Values estimated by a neural network for materials that may not exist (not calculations):

1. Si₂₁.₂Hf₇.₉Al₅.₁O₆₅.₈ glass: ML-DFT (r2SCAN) (remark: a learned potential made the glass) zero-frequency dielectric constant 6.36
2. amorphous Zn36In27Ni20Hf17 oxide: ML-DFT (r2SCAN) (remark: a learned potential made the glass) zero-frequency dielectric constant 15.7
3. B–Al–Si–O–N glass (27.4 at.% B, 15.2 at.% Al, 2.2 at.% Si, 28.7 at.% O and 26.5 at.% N): ML-DFT (r2SCAN) (remark: a learned potential made the glass) zero-frequency dielectric constant 6.42
4. titanium-gallium-silicon-selenium glass (26 at.% Ti, 13 at.% Ga, 44 at.% Si and 17 at.% Se): ML-DFT (r2SCAN) (remark: a learned potential made the glass) zero-frequency dielectric constant 17.2
5. amorphous W40H40N20 at 2.618 g/cm³: ML-DFT (r2SCAN) (remark: a learned potential made the glass) zero-frequency dielectric constant 14.3
6. amorphous Fe67P24Ca9 oxide: ML-DFT (r2SCAN) (remark: a learned potential made the glass) zero-frequency dielectric constant 10.9
7. Si₂₅P₅.₅Zr₁.₉O₆₇.₆ glass: ML-DFT (r2SCAN) (remark: a learned potential made the glass) zero-frequency dielectric constant 4.32
8. Al₁₅.₅Ti₁₀Nb₉O₆₅.₆ glass: ML-DFT (r2SCAN) (remark: a learned potential made the glass) zero-frequency dielectric constant 17.3
9. amorphous Sr48Si35N17 oxide: ML-DFT (r2SCAN) (remark: a learned potential made the glass) zero-frequency dielectric constant 9.9
10. In₂₃.₆Ga₁₂Al₄.₄O₆₀ glass: ML-DFT (r2SCAN) (remark: a learned potential made the glass) zero-frequency dielectric constant 14.0
11. Si₁₇.₅La₁₀.₉P₆.₇O₅₉.₁N₅.₈ glass: ML-DFT (r2SCAN) (remark: a learned potential made the glass) zero-frequency dielectric constant 10.1
12. amorphous Al83Hf17 oxide: ML-DFT (r2SCAN) (remark: a learned potential made the glass) zero-frequency dielectric constant 10.3
13. Ti₂₂.₆B₇.₁Sc₄.₆Zr₁.₁O₆₄.₇ glass: ML-DFT (r2SCAN) (remark: a learned potential made the glass) zero-frequency dielectric constant 21.9
14. amorphous Ta85Hf15 oxide: ML-DFT (r2SCAN) (remark: a learned potential made the glass) zero-frequency dielectric constant 18.7
15. Zn₂₉.₁Si₈.₈Ga₆.₂O₅₅.₉ glass: ML-DFT (r2SCAN) (remark: a learned potential made the glass) zero-frequency dielectric constant 10.3
16. Te₂₃Sn₁₀.₃O₆₆.₇ glass: ML-DFT (r2SCAN) (remark: a learned potential made the glass) zero-frequency dielectric constant 17.6
17. amorphous (HfO2)0.619(La2O3)0.29(TiO2)0.09: ML-DFT (r2SCAN) (remark: a learned potential made the glass) zero-frequency dielectric constant 22.2
18. Zr₂₄.₅Ti₆.₆Ba₃.₄O₆₅.₅ glass: ML-DFT (r2SCAN) (remark: a learned potential made the glass) zero-frequency dielectric constant 22.5
19. germanium-antimony-selenium glass (32 at.% Ge, 19 at.% Sb and 49 at.% Se): ML-DFT (r2SCAN) (remark: a learned potential made the glass) zero-frequency dielectric constant 22.1
20. Zr₂₃.₃Hf₅.₇Ti₄.₃O₆₆.₇ glass: ML-DFT (r2SCAN) (remark: a learned potential made the glass) zero-frequency dielectric constant 23.6
21. amorphous Zn48Ga27In25 oxide: ML-DFT (r2SCAN) (remark: a learned potential made the glass) zero-frequency dielectric constant 13.4
22. amorphous S33Ge10Se52Te5: ML-DFT (r2SCAN) (remark: a learned potential made the glass) zero-frequency dielectric constant 7.5
23. Hf₃₅.₅Al₁.₉O₄₀.₁N₂₂.₅ glass: ML-DFT (r2SCAN) (remark: a learned potential made the glass) zero-frequency dielectric constant 23.1
24. Ta₂₂.₇Zr₅Ti₁.₈O₇₀.₅ glass: ML-DFT (r2SCAN) (remark: a learned potential made the glass) zero-frequency dielectric constant 19.9